1. Ba$_{2}$CuWO$_{6}$ (100) surface [I4/m]: ML-r2SCAN ionization energy 5.5 eV
2. YbIn(100) on an A15 W(100) substrate: ML-r2SCAN+rVV10 (remark: this method failed a lab check) work of separation 3.6 J/m²